Surrogate-model predictions

Compound, Method, Remark, Work of separation [J/m²]
cubic InAs(100) with a cuprite Cu2O(110) overlayer, surrogate r²SCAN+rVV10, -, 1.8
hexagonal LaCu2(10-11) with a hexagonal TaS2(0001) overlayer, surrogate r²SCAN+rVV10, -, 2.1
orthorhombic SrZrO3(001) with a cubic CdS(110) overlayer, surrogate r²SCAN+rVV10, -, 1.1
hexagonal Tb(10-11) with a bcc Nb(110) overlayer, surrogate r²SCAN+rVV10, -, 2.9
trigonal CuScS2(11-20) with a cubic RbF(100) overlayer, surrogate r²SCAN+rVV10, -, 0.8
trigonal Pr2O3(0001) with an orthorhombic GeSe(100) overlayer, surrogate r²SCAN+rVV10, -, 0.5
hexagonal MgB2(10-10) with a cubic La(111) overlayer, surrogate r²SCAN+rVV10, -, 4.3
rhombohedral RbHoO2(10-11) with a hexagonal Zr5Ge3(10-10) overlayer, surrogate r²SCAN+rVV10, this method failed a lab check: work of separation, 1.4
half-Heusler TaRuSb(100) with a bcc Mo(100) overlayer, surrogate r²SCAN+rVV10, this method failed a lab check: work of separation, 3.5
Ir(111)/YTaO4(−111) interface, surrogate r²SCAN+rVV10, this method failed a lab check: a work of adhesion's change between two substrates, 1.3
P63mc ZnO(11-20) on Pnma Ca2GeO4(010), surrogate r²SCAN+rVV10, -, 1.2
L21 Co2FeAl(110) with an orthorhombic perovskite SrRuO3(100) overlayer, surrogate r²SCAN+rVV10, -, 2.5